Surrogate-model predictions for real and hypothetical materials (not calculations):

Calculations on 1L-ZrSe$_{2}$/Cu (111) with ML-r2SCAN+rVV10 with HSE06 band edges (remark: this method failed a lab check) yield an electron Schottky barrier of 0.22 eV. With ML-r2SCAN+rVV10 with HSE06 band edges, we obtain for 1L-WSSe (S side down)/Ti$_{3}$C$_{2}$Cl$_{2}$ (remark: this method failed a lab check) an electron Schottky barrier of 0.62 eV. With ML-r2SCAN+rVV10 with HSE06 band edges, we obtain for monolayer Sb2Te3 on ZrSiSe (remark: this method failed a lab check) an electron Schottky barrier of 0.33 eV. With ML-r2SCAN+rVV10 with HSE06 band edges, we obtain for 1L-ZrS$_{3}$/Bi (0001) (remark: this method failed a lab check) an electron Schottky barrier of 0.10 eV. Calculations on 1L-BiOBr/PtTe$_{2}$ with ML-r2SCAN+rVV10 with HSE06 band edges (remark: this method failed a lab check) yield an electron Schottky barrier of -0.28 eV. With ML-r2SCAN+rVV10 with HSE06 band edges, we obtain for monolayer ZrNCl on Cr(110) (remark: this method failed a lab check) an electron Schottky barrier of -0.08 eV. Calculations on monolayer PtS2 on As(0001) with ML-r2SCAN+rVV10 with HSE06 band edges (remark: this method failed a lab check) yield an electron Schottky barrier of 0.43 eV. With ML-r2SCAN+rVV10 with HSE06 band edges, we obtain for 1L-BiOBr/Cu (110) (remark: this method failed a lab check) an electron Schottky barrier of -0.58 eV. Calculations on 1L-MoSi$_{2}$N$_{4}$/Pt (110) with ML-r2SCAN+rVV10 with HSE06 band edges (remark: this method failed a lab check) yield an electron Schottky barrier of 0.45 eV. With ML-r2SCAN+rVV10 with HSE06 band edges, we obtain for 1L-GaSe/TiN (100) (remark: this method failed a lab check) an electron Schottky barrier of 0.26 eV. Calculations on 1L-phosphorene/Sn (100) with ML-r2SCAN+rVV10 with HSE06 band edges (remark: this method failed a lab check) yield an electron Schottky barrier of 0.45 eV. Calculations on 1L-SnO/ZrSiS with ML-r2SCAN+rVV10 with HSE06 band edges (remark: this method failed a lab check) yield an electron Schottky barrier of 2.55 eV. Calculations on 1L-Bi$_{2}$Te$_{3}$/Ag (110) with ML-r2SCAN+rVV10 with HSE06 band edges (remark: this method failed a lab check) yield an electron Schottky barrier of -0.84 eV. With ML-r2SCAN+rVV10 with HSE06 band edges, we obtain for 1L-MoSe$_{2}$/ZrSiS (remark: this method failed a lab check) an electron Schottky barrier of 1.06 eV. Calculations on 1L-ZrS$_{3}$/ZrTe$_{2}$ with ML-r2SCAN+rVV10 with HSE06 band edges (remark: this method failed a lab check) yield an electron Schottky barrier of 0.36 eV. Calculations on 1L-ZrS$_{2}$/NbC (100) with ML-r2SCAN+rVV10 with HSE06 band edges (remark: this method failed a lab check) yield an electron Schottky barrier of 0.31 eV. Calculations on 1L-MoSSe (Se side down)/Au (111) with ML-r2SCAN+rVV10 with HSE06 band edges (remark: this method failed a lab check) yield an electron Schottky barrier of 0.92 eV. With ML-r2SCAN+rVV10 with HSE06 band edges, we obtain for 1L-h-BN/RuO$_{2}$ (110) (remark: this method failed a lab check) an electron Schottky barrier of 3.91 eV. With ML-r2SCAN+rVV10 with HSE06 band edges, we obtain for 1L-SnS$_{2}$/As (01$\bar{1}$2) (remark: this method failed a lab check) an electron Schottky barrier of 0.22 eV. Calculations on 1L-BiOCl/Os (10$\bar{1}$0) with ML-r2SCAN+rVV10 with HSE06 band edges (remark: this method failed a lab check) yield an electron Schottky barrier of -0.22 eV. With ML-r2SCAN+rVV10 with HSE06 band edges, we obtain for monolayer PdSe2 on Mg(0001) (remark: this method failed a lab check) an electron Schottky barrier of 0.91 eV. Calculations on 1L-SnSe/Mo (110) with ML-r2SCAN+rVV10 with HSE06 band edges (remark: this method failed a lab check) yield an electron Schottky barrier of 0.70 eV. With ML-r2SCAN+rVV10 with HSE06 band edges, we obtain for 1L-SnS$_{2}$/Au (110) (remark: this method failed a lab check) an electron Schottky barrier of 0.16 eV. Calculations on 1L-GeSe/Pt$_{3}$Sn (111) with ML-r2SCAN+rVV10 with HSE06 band edges (remark: this method failed a lab check) yield an electron Schottky barrier of 1.09 eV.